Neural-network predictions:

We ran ML-r²SCAN with HSE06 band edges on a RhIn/diamond (110) stack (remark: this method failed a lab check) and found that its Schottky barrier Φ_n is 4.13 eV. We ran ML-r²SCAN+rVV10 on Fr2CeI4Br2 (space group C2/m) and found that its m_h is 1.59 m_e.